| crystal | method | remark | electron barrier from the first layer into the second [eV] |
|---|---|---|---|
| junction between KSb₀.₂₅Nb₀.₇₅O₃ and Ba₀.₅Ca₀.₅Sn₀.₇₅Ti₀.₂₅O₃, pseudomorphic on Ba₀.₅Pb₀.₅SnO₃(001) | an ML model of a dielectric-dependent hybrid+SOC | this method failed a lab check | 1.27 |
| junction between YGaO₃ and SrGe₀.₂₅Zr₀.₇₅O₃, pseudomorphic on SrZr₀.₂₅Ti₀.₇₅O₃(001) | an ML model of a dielectric-dependent hybrid+SOC | this method failed a lab check | 0.06 |
| junction between BiInO₃ and BiScO₃, pseudomorphic on PbZr₀.₂₅Sn₀.₇₅O₃(001) | an ML model of a dielectric-dependent hybrid+SOC | this method failed a lab check | -0.05 |
| junction between Pb₀.₅Sr₀.₅SnO₃ and Sr₀.₅Ba₀.₅HfO₃, pseudomorphic on KNbO₃(001) | an ML model of a dielectric-dependent hybrid+SOC | this method failed a lab check | 1.67 |
| BaTiO3/NaSbO3 on SrGeO3(001) | an ML model of a dielectric-dependent hybrid+SOC | this method failed a lab check | -0.63 |
| junction between β-GdScO₃ and β-In₀.₅Al₀.₅GaO₃, pseudomorphic on β-Al₀.₇₅Ga₁.₂₅O₃(010) | an ML model of a dielectric-dependent hybrid+SOC | this method failed a lab check | -2.09 |
| junction between Ca₀.₅Sr₀.₅SnO₃ and Ca₀.₅Ba₀.₅TiO₃, pseudomorphic on PbSn₀.₅Ti₀.₅O₃(001) | an ML model of a dielectric-dependent hybrid+SOC | this method failed a lab check | -0.42 |
| KTa0.5Sb0.5O3/SrSnO3 on NdGaO3(001) | an ML model of a dielectric-dependent hybrid+SOC | this method failed a lab check | -0.76 |
| junction between β-Al₁.₂₅In₀.₅Ga₀.₂₅O₃ and β-Ga₁.₅Al₀.₅O₃, pseudomorphic on β-AlGaO₃(2̄01) | an ML model of a dielectric-dependent hybrid+SOC | this method failed a lab check | -0.17 |
| junction between BaHf₀.₇₅Zr₀.₂₅O₃ and LaScO₃, pseudomorphic on BaSn₀.₅Ge₀.₅O₃(001) | an ML model of a dielectric-dependent hybrid+SOC | this method failed a lab check | 1.07 |
| LaScO3/KTa0.5Sb0.5O3 on BaHf0.25Zr0.75O3(001) | an ML model of a dielectric-dependent hybrid+SOC | this method failed a lab check | -1.90 |
| junction between Sr₀.₅Ba₀.₅HfO₃ and CaZrO₃, pseudomorphic on SrSnO₃(001) | an ML model of a dielectric-dependent hybrid+SOC | this method failed a lab check | 0.17 |
| junction between β-LaGaO₃ and β-Ga₁.₅Al₀.₅O₃, pseudomorphic on β-Al₀.₂₅In₀.₂₅Ga₁.₅O₃(001) | an ML model of a dielectric-dependent hybrid+SOC | this method failed a lab check | -0.64 |
| β-Al0.75Ga1.25O3/β-Al1.5In0.5O3 on β-Ga2O3(001) | an ML model of a dielectric-dependent hybrid+SOC | this method failed a lab check | 0.18 |
| Sr0.5Pb0.5Hf0.25Ti0.75O3/NaSbO3 on Ba0.5Sr0.5Zr0.5Ti0.5O3(001) | an ML model of a dielectric-dependent hybrid+SOC | this method failed a lab check | -1.53 |
| β-AlIn0.5Ga0.5O3/β-AlGaO3 on β-AlGaO3(001) | an ML model of a dielectric-dependent hybrid+SOC | this method failed a lab check | 0.95 |
| junction between Ba₀.₅Ca₀.₅Zr₀.₇₅Hf₀.₂₅O₃ and LaLu₀.₂₅Al₀.₇₅O₃, pseudomorphic on KTa₀.₅Nb₀.₅O₃(001) | an ML model of a dielectric-dependent hybrid+SOC | this method failed a lab check | 1.06 |
| junction between LaSc₀.₂₅Ga₀.₇₅O₃ and AgTaO₃, pseudomorphic on PbSn₀.₅Ti₀.₅O₃(001) | an ML model of a dielectric-dependent hybrid+SOC | this method failed a lab check | -2.45 |
| junction between SrSn₀.₅Hf₀.₅O₃ and KTaO₃, pseudomorphic on PbHfO₃(001) | an ML model of a dielectric-dependent hybrid+SOC | this method failed a lab check | -2.52 |
| junction between KTaO₃ and Bi₀.₅La₀.₅ScO₃, pseudomorphic on KTa₀.₅Nb₀.₅O₃(001) | an ML model of a dielectric-dependent hybrid+SOC | this method failed a lab check | 1.02 |
| junction between KNb₀.₇₅Ta₀.₂₅O₃ and BiInO₃, pseudomorphic on LaScO₃(001) | an ML model of a dielectric-dependent hybrid+SOC | this method failed a lab check | 1.14 |
| PbSnO3/KTa0.5Sb0.5O3 on PbHfO3(001) | an ML model of a dielectric-dependent hybrid+SOC | this method failed a lab check | 0.62 |
| junction between KNb₀.₇₅Ta₀.₂₅O₃ and NaNb₀.₅Ta₀.₅O₃, pseudomorphic on LaGa₀.₂₅In₀.₇₅O₃(001) | an ML model of a dielectric-dependent hybrid+SOC | this method failed a lab check | 0.39 |
| junction between β-Ga₁.₅In₀.₅O₃ and β-In₀.₅Al₀.₅GaO₃, pseudomorphic on β-AlGaO₃(2̄01) | an ML model of a dielectric-dependent hybrid+SOC | this method failed a lab check | 0.27 |
| junction between β-Ga₂O₃ and β-Ga₀.₇₅Al₁.₂₅O₃, pseudomorphic on β-In₀.₂₅Ga₁.₇₅O₃(010) | an ML model of a dielectric-dependent hybrid+SOC | this method failed a lab check | 1.22 |
| junction between β-Ga₀.₅Al₁.₅O₃ and β-In₀.₅Al₀.₅GaO₃, pseudomorphic on β-Al₀.₇₅Ga₁.₂₅O₃(001) | an ML model of a dielectric-dependent hybrid+SOC | this method failed a lab check | -1.44 |
| β-Ga2O3/β-Al1.5Ga0.5O3 on β-Ga2O3(001) | an ML model of a dielectric-dependent hybrid+SOC | this method failed a lab check | 1.26 |
| junction between BaSnO₃ and Ba₀.₅Pb₀.₅Zr₀.₇₅Ge₀.₂₅O₃, pseudomorphic on GdScO₃(001) | an ML model of a dielectric-dependent hybrid+SOC | this method failed a lab check | 1.90 |
| KNbO3/SrHf0.25Sn0.75O3 on SrTiO3(001) | an ML model of a dielectric-dependent hybrid+SOC | this method failed a lab check | 2.21 |
| junction between β-Al₀.₅In₀.₂₅Ga₁.₂₅O₃ and β-Al₁.₂₅In₀.₅Ga₀.₂₅O₃, pseudomorphic on β-AlIn₀.₅Ga₀.₅O₃(010) | an ML model of a dielectric-dependent hybrid+SOC | this method failed a lab check | 0.20 |
| junction between Pb₀.₅Sr₀.₅SnO₃ and NaNbO₃, pseudomorphic on SrSnO₃(001) | an ML model of a dielectric-dependent hybrid+SOC | this method failed a lab check | -0.58 |
| CaZr0.5Hf0.5O3/BiScO3 on BiScO3(001) | an ML model of a dielectric-dependent hybrid+SOC | this method failed a lab check | -1.61 |